formula & symmetry & theory & remark & predicted energy gap [eV] \\
\hline
TbAgTe$_2$O$_8$ & No. 82 & ML-HSE06 & 4f levels left out & 1.97 \\
CsPb$_2$BS$_4$ & No. 146 & ML-HSE06 & - & 2.64 \\
Ga3O3N & Ima2 & ML-HSE06 & - & 2.93 \\
BaSO$_4$ & No. 64 & ML-HSE06 & - & 7.64 \\
Sb$_{12}$Ga$_{11}$BO$_{48}$ & No. 65 & ML-HSE06 & - & 3.03 \\
Pb2Pd2O7 & Fd-3m & ML-HSE06 & - & 0.00 \\
NbTe & No. 194 & ML-DD-RSH-CAM with spin-orbit coupling & - & 0.42 \\
Cs$_2$SnGe & No. 120 & ML-HSE06 & - & 1.38 \\
Li3AlGa2Si3F18 & P312 & ML-HSE06 & - & 6.07 \\
VAlS$_3$ & No. 36 & ML-HSE06+D3 & - & 1.84 \\
CaBi$_2$Sb & No. 6 & ML-HSE06 & - & 0.00 \\
NaY2InS4 & R-3m & ML-G0W0 with spin-orbit coupling & - & 2.51 \\
Co$_2$AuZn$_4$ & No. 227 & ML-HSE06 & - & 0.00 \\
AlSn5Te6Ir & P4/mbm & ML-HSE06 & - & 0.00 \\
NiBa$_2$(PO$_4$)$_2$ & No. 148 & ML-G0W0 with spin-orbit coupling & - & 6.25 \\
Al$_5$O$_6$(SbO$_4$) & No. 2 & ML-G0W0 with spin-orbit coupling & - & 6.22 \\
Li$_2$Hf$_2$Rh$_2$TlIn & No. 115 & ML-GW (G0W0 from r2SCAN) & - & 1.01 \\
SrZn$_4$Te$_5$ & No. 198 & ML-HSE06 & - & 2.12 \\
Cd$_2$InPS$_2$ & No. 160 & ML-DD-r2SCANH with spin-orbit coupling & - & 1.93 \\
C$_2$Rh$_2$Ga & No. 164 & ML-HSE06 & - & 0.00 \\
Rb$_2$NaAlO$_3$ & No. 157 & ML-HSE06 & - & 4.30 \\
Sr$_{16}$SnZr$_{12}$Ti$_3$O$_{48}$ & No. 1 & ML-HSE06 & - & 4.58 \\
YPtAl11 & C2/m & ML-HSE06 & - & 0.00 \\
C$_8$H$_9$NO$_2$S & No. 2 & ML-HSE06 & - & 4.30 \\